Crystal; Method; Electron barrier [eV]
TiAl(101) coating on SnO2(101) (rutile type); ML-r²SCAN+rVV10 with HSE06 band edges; -0.37
Cu(111) coating on La2SiO5(−101) (X1 oxyorthosilicate type); ML-r²SCAN+rVV10 with HSE06 band edges; 2.84
CuPd(110) coating on YAlO3(001) (orthorhombic perovskite type); ML-r²SCAN+rVV10 with HSE06 band edges; 3.94
Os(0001) on BaO-ended BaZrO3(001) (cubic perovskite structure); ML-r²SCAN+rVV10 with HSE06 band edges; 2.42
Pd(001) coating on C(111) (diamond structure); ML-r²SCAN+rVV10 with HSE06 band edges; 3.92
Ni(111) on MgSiN2(100) (β-NaFeO2 structure); ML-r²SCAN+rVV10 with HSE06 band edges; 3.30
Cu(001) coating on Li2O(110) (antifluorite type); ML-r²SCAN+rVV10 with HSE06 band edges; 3.50
La(001) coating on LaAlO3(10−10) (rhombohedral perovskite type); ML-r²SCAN+rVV10 with HSE06 band edges; 0.95
Al(111) on CaWO4(001) (scheelite structure); ML-r²SCAN+rVV10 with HSE06 band edges; 0.79
Cu(111) coating on SrF2(110) (fluorite type); ML-r²SCAN+rVV10 with HSE06 band edges; 4.25
Rh(001) coating on MgGa2O4(001) (spinel type); ML-r²SCAN+rVV10 with HSE06 band edges; 1.86
Cu(001) coating on MgAl2O4(001) (spinel type); ML-r²SCAN+rVV10 with HSE06 band edges; 3.08
Ag(001) coating on AlN(11−20) (wurtzite type); ML-r²SCAN+rVV10 with HSE06 band edges; 2.97
Os(0001) coating on BaF2(110) (fluorite type); ML-r²SCAN+rVV10 with HSE06 band edges; 3.91
Sb(0001) on ZnF2(110) (rutile structure); ML-r²SCAN+rVV10 with HSE06 band edges; 0.85
RuAl(110) coating on YF3(010) (β-YF3 type); ML-r²SCAN+rVV10 with HSE06 band edges; 3.68
La(111) on MgTiO3(0001) (ilmenite structure); ML-r²SCAN+rVV10 with HSE06 band edges; 0.55
Pd(001) on Li3PO4(010) (lithiophosphate structure); ML-r²SCAN+rVV10 with HSE06 band edges; 4.72
Pd(111) coating on Sb2O3(100) (valentinite type); ML-r²SCAN+rVV10 with HSE06 band edges; 1.61
AgMg(110) coating on BaF2(111) (fluorite type); ML-r²SCAN+rVV10 with HSE06 band edges; 2.24
W(110) on LaInO3(010) (orthorhombic perovskite structure); ML-r²SCAN+rVV10 with HSE06 band edges; 1.08
Mo(110) coating on CaWO4(112) (scheelite type); ML-r²SCAN+rVV10 with HSE06 band edges; 1.14
W(110) coating on Ga2O3(11−20) (corundum structure); ML-r²SCAN+rVV10 with HSE06 band edges; 0.45
Ga(010) on Si2N2O(110) (sinoite structure); ML-r²SCAN+rVV10 with HSE06 band edges; 4.02
W(110) on Ti-ended PbTiO3(100) (tetragonal perovskite structure); ML-r²SCAN+rVV10 with HSE06 band edges; 0.41
Pt3Sn(111) coating on LaOBr(001) (matlockite type); ML-r²SCAN+rVV10 with HSE06 band edges; 2.14
Cd(0001) coating on Sc2Si2O7(111) (thortveitite type); ML-r²SCAN+rVV10 with HSE06 band edges; 1.92
W(110) coating on NaTaO3(001) (orthorhombic perovskite type); ML-r²SCAN+rVV10 with HSE06 band edges; 0.18
Ga(010) coating on Ca-terminated CaSnO3(010) (orthorhombic perovskite type); ML-r²SCAN+rVV10 with HSE06 band edges; 0.35
Pb(111) coating on SrMoO4(112) (scheelite type); ML-r²SCAN+rVV10 with HSE06 band edges; 0.96
Sb(0001) coating on WO3(−101) (monoclinic tungsten trioxide type); ML-r²SCAN+rVV10 with HSE06 band edges; 0.15
Tl(0001) coating on Nb2O5(111) (B-type pentoxide type); ML-r²SCAN+rVV10 with HSE06 band edges; 0.50